Predictions of a model fitted to DFT (not first-principles results)

ML-r2SCAN+U+rVV10 predicts that Cu3F10K4 in I4/mmm has a product of resistivity and electron mean free path along the most favourable axis of 37 ×10⁻¹⁶ Ω m².

ML-r²SCAN predicts that YLaPt8Ga2 in P6/mmm has a product of resistivity and electron mean free path along the most favourable axis of 13 ×10⁻¹⁶ Ω m².

ML-r²SCAN gives Cu5ScSe in P4/mmm a product of resistivity and electron mean free path along the most favourable axis of 14 ×10⁻¹⁶ Ω m².

ML-r²SCAN predicts that Mg6Y5 in Cmmm has a product of resistivity and electron mean free path along the most favourable axis of 16 ×10⁻¹⁶ Ω m².